Estimates for ideal, clean interfaces

1. Pm-3m AuZn(100) on Fd-3m C(111): ML-predicted r2SCAN+rVV10 (remark: this method failed a lab check: work of separation) work of separation 2.82 J/m²
2. CsCl-type TmTl(111) covered by tetragonal CuMnAs(001): ML-predicted r2SCAN+rVV10 work of separation 2.5 J/m²
3. orthorhombic SrZnO2(001) covered by tetragonal TaP(101): ML-predicted r2SCAN+rVV10 (remark: this method failed a lab check: work of separation) work of separation 2.6 J/m²
4. NiAl(110)/NaCl(110) (rock salt type): ML-predicted r2SCAN+rVV10 (remark: this method failed a lab check: a work of adhesion's change between two substrates) work of separation 0.4 J/m²